Estimated by a model fitted to DFT

At the ML-r²SCAN level, vacancy-assisted diffusion of substitutional N on Si sites in 3C-SiC (net charge 0) shows a migration barrier of 5.79 eV.
According to ML-r²SCAN, vacancy-assisted diffusion of substitutional P on O sites in θ-Al2O3 (singly positive) has a migration barrier of 2.81 eV.